Formula, Method, Remark, Result
"β-(AlₓIn₁₋ₓ)₂O₃ (x = 0.75)/β-Al₀.₂₅In₀.₂₅Ga₁.₅O₃ heterojunction, coherently strained to (010)-oriented β-AlGaO₃", an ML model of a dielectric-dependent hybrid+SOC, this method failed a lab check, electron barrier from β-Al₁.₅In₀.₅O₃ into β-Al₀.₂₅In₀.₂₅Ga₁.₅O₃ -0.8 eV
"NaTaₓSb₁₋ₓO₃ (x = 0.75)/BaTiO₃ heterojunction, coherently strained to (001)-oriented AgTaO₃", an ML model of a dielectric-dependent hybrid+SOC, this method failed a lab check, electron barrier from NaTa₀.₇₅Sb₀.₂₅O₃ into BaTiO₃ -0.7 eV
β-Al1.5In0.5O3/β-Ga2O3 on β-AlIn0.25Ga0.75O3(010), an ML model of a dielectric-dependent hybrid+SOC, this method failed a lab check, electron barrier from β-Al₁.₅In₀.₅O₃ into β-Ga₂O₃ -0.8 eV
"β-AlInₓGa₁₋ₓO₃ (x = 0.25)/β-Al₁.₂₅In₀.₅Ga₀.₂₅O₃ heterojunction, coherently strained to (010)-oriented β-AlGaO₃", an ML model of a dielectric-dependent hybrid+SOC, this method failed a lab check, electron barrier from β-AlIn₀.₂₅Ga₀.₇₅O₃ into β-Al₁.₂₅In₀.₅Ga₀.₂₅O₃ -0.3 eV
"KNbO₃/KNbₓSb₁₋ₓO₃ (x = 0.75) heterojunction, coherently strained to (001)-oriented KTa₀.₅Nb₀.₅O₃", an ML model of a dielectric-dependent hybrid+SOC, this method failed a lab check, electron barrier from KNbO₃ into KNb₀.₇₅Sb₀.₂₅O₃ 0.1 eV
β-AlIn0.25Ga0.75O3/β-AlGaO3 on β-Al1.25Ga0.75O3(−201), an ML model of a dielectric-dependent hybrid+SOC, this method failed a lab check, electron barrier from β-AlIn₀.₂₅Ga₀.₇₅O₃ into β-AlGaO₃ 0.3 eV
"PbHfₓTi₁₋ₓO₃ (x = 0.5)/KₓNa₁₋ₓSbO₃ (x = 0.5) heterojunction, coherently strained to (001)-oriented YLuO₃", an ML model of a dielectric-dependent hybrid+SOC, this method failed a lab check, electron barrier from PbHf₀.₅Ti₀.₅O₃ into K₀.₅Na₀.₅SbO₃ -2.5 eV
"KTaₓSb₁₋ₓO₃ (x = 0.25)/LaAlₓLu₁₋ₓO₃ (x = 0.5) heterojunction, coherently strained to (001)-oriented GdScO₃", an ML model of a dielectric-dependent hybrid+SOC, this method failed a lab check, electron barrier from KTa₀.₂₅Sb₀.₇₅O₃ into LaAl₀.₅Lu₀.₅O₃ 3.9 eV